- amorphous SiO<sub>2</sub>/HfO<sub>2</sub> with a mixed-oxide dipole layer (75% Tc, 25% Ga): ML-r2SCAN (remark: a learned potential made the glass; this method failed a lab check; the HfO2 is largely crystalline) change in threshold voltage -0.117 V
- Cs<sub>3</sub>GeTe<sub>3</sub> (space group C2/c): ML-HSE06+D3 formation energy -0.95 eV per atom
- SrHfO<sub>3</sub>/CaZr<sub>x</sub>Ti<sub>1−x</sub>O<sub>3</sub> (x = 0.75) heterojunction, (001) orientation, at the in-plane lattice constant of LaAlO<sub>3</sub>: an ML model of a dielectric-dependent hybrid with spin–orbit coupling (remark: this method failed a lab check) ΔE<sub>v</sub> (SrHfO<sub>3</sub> relative to CaZr<sub>0.75</sub>Ti<sub>0.25</sub>O<sub>3</sub>) -0.10 eV
- SnBaSb<sub>2</sub>Te<sub>4</sub>S<sub>2</sub> (space group Cmmm), neutral Te vacancy (V<sub>Te</sub>), Te-rich: ML-r2SCAN ΔE<sub>f</sub> 0.65 eV
- TiN(001) on HfO2(001) (tetragonal zirconia structure): ML-r2SCAN+rVV10 (remark: this method failed a lab check) ideal work of separation (W<sub>sep</sub>) 1.13 J/m^2
- Ti<sub>4</sub>ScBa<sub>5</sub>P<sub>15</sub> (space group Pmmm): ML-r2SCAN estimated band gap E<sub>g</sub> 0.00 eV
- amorphous Ta53Hf26Ti21 oxide: ML-r2SCAN+rVV10 (remark: a learned potential made the glass) Young's modulus 107 GPa
- ML WS<sub>2</sub>/NiTe<sub>2</sub>: ML-r2SCAN+rVV10 with HSE06 band edges (remark: this method failed a lab check) barrier height Φ<sub>Bn</sub> 0.84 eV
- TmBO<sub>3</sub> (space group Ama2), interstitial H atom (H<sub>i</sub>): an ML model of the study of a defect (r2SCAN, against HSE06's band edges) (remark: further charges may be stable) defect formation energy (DFE) with E<sub>F</sub> at the center of the band gap, under defect-favoring growth conditions 1.49 eV
- TiCr<sub>2</sub> in contact with AlGaN<sub>2</sub> (10-10): ML-r2SCAN specific interfacial energy 0.63 J/m^2
- TlSi<sub>3</sub>AuBr<sub>4</sub>Cl<sub>5</sub> (space group Pna2<sub>1</sub>): ML-r2SCAN+rVV10 effective mass of a hole (m*<sub>h</sub>) 5.2 m0
- (20-25)-oriented Pb<sub>3</sub>La<sub>2</sub>Sr<sub>3</sub> surface (space group R-3m): ML-r2SCAN surface formation energy 0.67 J/m^2